# Estimates from a network trained on simulations for real and hypothetical materials (not first-principles results)

With ML-RPBE, we obtain for the (121) facet of GaRu2Ag2 in Immm, #71 a DFT-RPBE adsorption energy E_ads of H of -0.3 eV.
Calculations on the (104) facet of MgTlSi9NiPd2 in P4/mmm, #123 with ML-RPBE yield a DFT-RPBE adsorption energy E_ads of H of -0.2 eV.